compound; symmetry; system; functional; remark; (-/0) level relative to the valence band maximum [eV]
tetragonal AgNaAl2Te4; I-4, #82; vacant silver site; ML-hybrid DFT (HSE06); further charges may be stable; 0.18
monoclinic Cu2CdGeSe3S; Cm, #8; phosphorus incorporated on the sulfur sublattice; ML-r²SCAN with HSE06 band edges; further charges may be stable; 0.25
BeSnP2; I-42d; interstitial P; ML-r²SCAN with HSE06 band edges; further charges may be stable; 1.12
orthorhombic indium vanadate; Cmcm, #63; manganese incorporated on the indium sublattice; ML-r²SCAN with HSE06 band edges; further charges may be stable; 2.91
monoclinic Be2Si2As3P; C2, #5; lithium incorporated on the beryllium sublattice; ML-r²SCAN with HSE06 band edges; further charges may be stable; 0.05
cubic zinc sulfide; F-43m, #216; lithium incorporated on the zinc sublattice; ML-DD-RSH-CAM; further charges may be stable; 0.50
monoclinic Li2Fe3F8; C2/m, #12; lithium on the iron site; ML-r²SCAN with HSE06 band edges; further charges may be stable; 2.30
AlN; P63mc; Mg on Al's site; ML-PBE0; further charges may be stable; 1.01
Rb2Se; Fm-3m; F on Se's site; ML-DD-RSH-CAM; further charges may be stable; 4.18
orthorhombic ScInS3; Cmc2_1, #36; zirconium incorporated on the scandium sublattice; ML-r²SCAN+rVV10 with HSE06 band edges; further charges may be stable; 2.10
tetragonal SrGa2GeN4; I-42m, #121; vacant germanium site; ML-hybrid DFT (HSE06); further charges may be stable; 2.13
tetragonal rubidium sulfide; P-4m2, #115; strontium incorporated on the rubidium sublattice; ML-r²SCAN with HSE06 band edges; further charges may be stable; 3.21
rhombohedral PbSnTe2; R3m, #160; gold incorporated on the tellurium sublattice; ML-hybrid DFT (HSE06); further charges may be stable; 0.00
ScZr3N5; P-1; N vacancy; ML-DD-RSH-CAM; further charges may be stable; 2.21
trigonal BiAlTeO6; P-31c, #163; germanium incorporated on the aluminum sublattice; ML-hybrid DFT (HSE06); further charges may be stable; 3.04
monoclinic Ba(ClO3)2·H2O; C2/c, #15; nitrogen incorporated on the oxygen sublattice; ML-hybrid DFT (HSE06); further charges may be stable; 2.93